Calculated results with some random noise added

HfO2 (Pca21), W_int in the +6 charge state, polar orthorhombic | approximate r2SCAN | long-range migration barrier (along [0 0 1]): 2.52 eV
α-Al2O3, Mg at a site normally held by Al as a nearest neighbour of the Cu interstitial | approximate HSE06 (remark: Mg_Al–Cu_i(+2) can rearrange into a lower defect; Mg_Al–Cu_i can rearrange into a lower defect) | transition level for +2/+1 relative to the VBM: 1.32 eV